# Properties predicted by machine learning for possibly hypothetical materials (not calculations)

ML-DFT (r2SCAN) predicts that ScPtAs in F$\bar{4}$3m, #216 has a modulus of rigidity of 52 GPa.

ML-r²SCAN+rVV10 predicts that Co$_{4}$GaSiAs$_{2}$ in Pm, #6 has a modulus of rigidity of 95 GPa.

ML-DFT (r2SCAN) predicts that Sc$_{3}$TiAs$_{4}$ in Pm$\bar{3}$m, #221 has a modulus of rigidity of 67 GPa.

ML-r²SCAN+U gives CoV$_{5}$(AsF$_{4}$)$_{6}$ in P1, #1 a modulus of rigidity of 9.9 GPa.

ML-DFT (r2SCAN) predicts that HfMn$_{3}$Sn$_{2}$GeC in C2/m, #12 has a modulus of rigidity of 54 GPa.

ML-DFT (r2SCAN) gives Lu$_{3}$Ti$_{2}$Si$_{3}$ in Cmcm, #63 a modulus of rigidity of 69 GPa.

ML-DFT (r2SCAN) predicts that ZnY4S5 in I4/m has a modulus of rigidity of 45.0 GPa.

ML-DFT (r2SCAN) gives Sb$_{3}$O$_{3}$(BO$_{3}$) in Cc, #9 a modulus of rigidity of 16.9 GPa.

ML-r²SCAN+U predicts that Ba$_{2}$Np$_{2}$O$_{7}$ in Imma, #74 has a modulus of rigidity of 50 GPa.

ML-DFT (r2SCAN) gives YTiCu$_{2}$Pd$_{8}$Pt$_{2}$ in I4/mmm, #139 a modulus of rigidity of 63 GPa.

ML-DFT (r2SCAN) gives Na2IrO5 in C2/c a modulus of rigidity of 23.8 GPa.

ML-DFT (r2SCAN) gives Sc$_{5}$IrIn$_{4}$ in Pnc2, #30 a modulus of rigidity of 39.8 GPa.

ML-DFT (r2SCAN) predicts that BaZnBi in P6$_{3}$/mmc, #194 has a modulus of rigidity of 25.3 GPa.

ML-DFT (PBEsol) predicts that LuCuAsO in P4/nmm, #129 has a modulus of rigidity of 35.1 GPa.

ML-DFT (r2SCAN) gives TaAl12 in Im-3 a modulus of rigidity of 50 GPa.

ML-DFT (r2SCAN) predicts that Sc4MnAl3TcSn3 in Fmmm has a modulus of rigidity of 52 GPa.

ML-r²SCAN+U predicts that Na$_{23}$Ti$_{12}$O$_{35}$ in Cm, #8 has a modulus of rigidity of 50 GPa.

ML-DFT (r2SCAN) gives B$_{2}$(SnO$_{4}$)(WO$_{3}$)$_{2}$ in C2/c, #15 a modulus of rigidity of 43.3 GPa.

ML-r²SCAN+rVV10 gives RbBa$_{2}$AlPo$_{2}$Se$_{2}$ in Cc, #9 a modulus of rigidity of 11.5 GPa.

ML-r²SCAN+rVV10 gives K$_{2}$MoO(O$_{2}$)F$_{4}$ in P$\bar{1}$, #2 a modulus of rigidity of 12.2 GPa.

ML-DFT (r2SCAN) predicts that Ta2V5PbO12 in Pbcn has a modulus of rigidity of 71 GPa.

ML-DFT (r2SCAN) gives InTi$_{2}$Se$_{2}$S$_{2}$ in P$\bar{3}$1m, #162 a modulus of rigidity of 20.0 GPa.

ML-DFT (r2SCAN) gives VZn$_{4}$Fe$_{3}$Co$_{3}$NiB$_{4}$ in P4mm, #99 a modulus of rigidity of 99 GPa.

ML-r²SCAN+rVV10 predicts that BaCaNiZn in R3m, #160 has a modulus of rigidity of 8.7 GPa.